Machine-learning estimates, not calculations

orthorhombic PtGe (101)/rhombohedral RbLuSe2 (10-14)
functional: estimated r2SCAN+rVV10
remark: this method failed a lab check: work of separation
W_sep: 0.75 J/m2

oP10-CrB4 (101)/L12 VRh3 (100)
functional: estimated r2SCAN+rVV10
W_sep: 5.11 J/m2

layered LiNbO2 (0001)/rhombohedral CaCO3 (10-11)
functional: estimated r2SCAN+rVV10
W_sep: 1.05 J/m2

Pnnm InS(010) on P-62m NaO(10-10)
functional: estimated r2SCAN+rVV10
W_sep: 1.12 J/m2

I-42d CdSiAs2(101) on P3m1 CuScS2(11-20)
functional: estimated r2SCAN+rVV10
W_sep: 0.54 J/m2

Fm-3m Ag(100) on P42/mnm TaO2(110)
functional: estimated r2SCAN+rVV10
W_sep: 1.15 J/m2

hexagonal VP (10-10)/fcc Au (110)
functional: estimated r2SCAN+rVV10
W_sep: 2.13 J/m2

hexagonal Ti2GaC (0001)/monoclinic HfZrO4 (001) [ferroelectric hafnia (100)]
functional: estimated r2SCAN+rVV10
remark: this method failed a lab check: work of separation
W_sep: 3.28 J/m2

Fm-3m HoAs(100) on I4/mmm ZrAl3(001)
functional: estimated r2SCAN+rVV10
W_sep: 1.86 J/m2

Cmcm VB(010) on P4/nmm BiOBr(001)
functional: estimated r2SCAN+rVV10
remark: this method failed a lab check: work of separation
W_sep: 1.03 J/m2

fcc Au (111)/cubic ScAl3 (110)
functional: estimated r2SCAN+rVV10
W_sep: 3.06 J/m2

Pnnm NiSb2(010) on Fm-3m NbC(100)
functional: estimated r2SCAN+rVV10
W_sep: 1.01 J/m2

orthorhombic Y3Ge5 (001)/tetragonal Ba2CaWO6 (112)
functional: estimated r2SCAN+rVV10
remark: this method failed a lab check: work of separation
W_sep: 1.31 J/m2

cubic Cu3Au (110)/M-LiTa3O8 (110)
functional: estimated r2SCAN+rVV10
remark: this method failed a lab check: work of separation
W_sep: 0.75 J/m2

cubic Fe (110)/chalcopyrite AgAlTe2 (110)
functional: estimated r2SCAN+rVV10
remark: this method failed a lab check: work of separation
W_sep: 1.75 J/m2

C2/c BiVO4(010) on I-42m Cu2ZnGeS4(001)
functional: estimated r2SCAN+rVV10
W_sep: 0.77 J/m2